- La₅SrGe₂Sb₈ (No. 44): ML-r²SCAN bulk resistivity at room temperature 67 micro-ohm cm
- (112) Sn₂Y₆Gd₃B₆C₄S₃ surface (No. 139): ML-r²SCAN electron work function 3.03 eV
- Ga₇C₆ (No. 156): ML-r²SCAN bulk elastic modulus 138 GPa
- Hg₀.₃₁₂₅Zn₀.₆₈₇₅S/In₀.₁₈₇₅Ga₀.₈₁₂₅As₀.₀₆₂₅P₀.₉₃₇₅ interface, coherently strained to (001)-oriented GaAs: ML-HSE06+SOC (remark: this method failed a lab check) ΔEc (In₀.₁₈₇₅Ga₀.₈₁₂₅As₀.₀₆₂₅P₀.₉₃₇₅ relative to Hg₀.₃₁₂₅Zn₀.₆₈₇₅S) 0.64 eV
- rubidium dimolybdate (No. 12): ML-HSE06 low-frequency dielectric constant 6.23
- Mo9Si (P-4m2), Mo and Si on each other's sites, charge: 0: ML-r²SCAN total energy change on exchanging the positions of two nearby atoms 0.76 eV
- Zn₇Mg₅S₁₂ (No. 1): ML-r²SCANh (remark: without LO-TO splitting) highest phonon wavenumber at q = 0 (without LO–TO splitting) 379 cm-1
- Hf–Sc–O–N glass (30.6 at.% Hf, 8.1 at.% Sc, 36.7 at.% O and 24.5 at.% N): ML-r²SCAN+rVV10 (remark: a learned potential made the glass) elastic modulus 160 GPa